formula & symmetry & case & method & remark & result \\
\hline
non-crystalline SiCOH (atomic ratio Si:C:O:H = 50:28:10:12, ρ = 2.481 g/cm³) & - & - & ML-DFT-r2SCAN & a learned potential made the glass & zero-frequency dielectric constant 10.9 \\
non-crystalline Si–Al–Mg–Lu–O (18.7 at.% Si, 14.3 at.% Al, 2.2 at.% Mg, 1.5 at.% Lu and 63.3 at.% O) & - & - & ML-r2SCAN+rVV10 & a learned potential made the glass & density ρ 2.84 g/cm^3 \\
Ga$_{0.875}$Al$_{0.125}$P/Ga$_{0.5}$In$_{0.5}$As heterostructure, strained to Al$_{0.125}$Ga$_{0.875}$P (001) & - & - & ML-HSE06 + spin-orbit coupling & this method failed a lab check & VBO (Al$_{0.125}$Ga$_{0.875}$P − In$_{0.5}$Ga$_{0.5}$As) -0.96 eV \\
Rb5H7WAu2 & Fmm2 & (001) surface, from the bulk band edges & ML-DFT-HSE06 & - & IP 2.83 eV \\
non-crystalline Hf–La–O–N (29.8 at.% Hf, 7.9 at.% La, 43.6 at.% O and 18.7 at.% N) & - & - & ML-r2SCAN+rVV10 & a learned potential made the glass & ΔE$_{form}$ -3.11 eV atom⁻¹ \\
RePI$_{9}$ & #174 & - & ML-r2SCAN+rVV10 & - & predicted electronic band gap 1.02 eV \\
4H-SiC channel with a Ho$_{0.7}$Sc$_{0.3}$O$_{1.5}$ dielectric & - & - & ML-r2SCAN with hybrid band edges & a learned potential made the glass; this method failed a lab check; 4f levels left out & electron barrier height 0.08 eV \\
Si$_{2}$O$_{3}$S(131) surface & #63 & - & ML-r2SCAN+rVV10 & - & surface energy σ 1.06 J m-2 \\
amorphous SiO2/HfO2 with an oxide layer of 75% Ba and 25% Ca & - & - & ML-DFT-r2SCAN & a learned potential made the glass; this method failed a lab check; the HfO2 is largely crystalline & ΔVt -1.278 V \\
orthorhombic LaInO$_{3}$(001)/β-BaCu$_{4}$S$_{3}$(011) & - & - & ML-r2SCAN+rVV10 & this method failed a lab check & work per unit area to separate the interface into two free surfaces 1.15 J m-2 \\
Al$_{2}$O$_{3}$/CoTc interface & - & - & ML-DFT-r2SCAN & a learned potential made the glass; this method failed a lab check & EWF 4.35 eV \\
bilayer Bi2S2Se & - & - & ML-r2SCAN+rVV10 & this method failed a lab check & energy per unit area required to separate the layers 0.280 J m-2 \\
amorphous Ca46Al35P19 oxide & - & - & ML-r2SCAN with HSE06's shift & a learned potential made the glass; this method failed a lab check & predicted E$_{Tauc}$ 5.97 eV \\
amorphous As81Ta19 oxynitride with 23% N & - & - & an ML model of a learned potential & - & density ρ 4.76 g/cm^3 \\
Pr$_{3}$CI$_{5}$ & #2 & - & ML-r2SCAN+rVV10 & - & G 11.7 GPa \\
ScGa$_{3}$O$_{6}$ & #176 & - & ML-DFT-r2SCAN & without LO-TO splitting & highest-frequency Γ mode without LO–TO splitting 764 1/cm \\
vanadium(III) nitride(30-31) surface & #189 & - & ML-DFT-r2SCAN & - & surface energy σ 2.73 J m-2 \\
Be$_{2}$Sn$_{3}$CN$_{4}$ & #119 & - & ML-DFT-HSE06 & - & predicted electronic band gap 1.74 eV \\
In(101)/1L-HfS$_{2}$ junction & - & - & ML-r2SCAN+rVV10 & - & W$_{ad}$ (unrelaxed) 0.50 J m-2 \\
Sr2PF & I41/amd & - & ML-DFT-HSE06 & - & predicted electronic band gap 1.94 eV \\
TiNb$_{3}$S$_{6}$(0001) surface & #182 & - & ML-RPBE & - & energy of hydrogen adsorption with the revised Perdew–Burke–Ernzerhof (RPBE) functional -0.29 eV \\
Os(0001) on CdF2(111) (fluorite structure) & - & - & ML-r2SCAN+rVV10 with HSE06 band edges & - & n-type SBH 0.74 eV \\
non-crystalline Si–Ta–Y–O–N (23.5 at.% Si, 7.4 at.% Ta, 6.3 at.% Y, 38.3 at.% O and 24.5 at.% N) & - & - & ML-DFT-r2SCAN & a learned potential made the glass & energy of formation per atom -2.26 eV atom⁻¹ \\
Ta10Ga6N & P-31m & - & ML-DFT-r2SCAN & - & average linear thermal expansion coefficient at room temperature 7.1 ×10⁻⁶ K⁻¹ \\